Calculated results with some random noise added

Vanadium hopping between interstitial positions in ZnTe in F-43m, cubic (zinc-blende, q=+2, unpaired electrons: 3) was studied in approximate HSE06 (remark: The search reached its limit of time before it had tried every likely hop, so a lower path is likelier than usual), where its 3D migration barrier equals 1.51 eV.
Interstitial Cu atoms in the +1 charge state in tetragonal SrTiO3 was studied in approximate r2SCAN, where its long-range migration barrier (in all three dimensions) equals 1.44 eV.